Rough figures, taken from calculations and perturbed at random

formula, system, functional, remark, defect-pair binding energy for S_O(0) + Li_i(0) → S_O–Li_i(0) [eV]
monoclinic HfO2, "complex of S at an O site and an extra, interstitial Li atom", approximate HSE06, some electrons of S_O–Li_i(0) may be the host's own; a level of S_O–Li_i may be missing, 0.53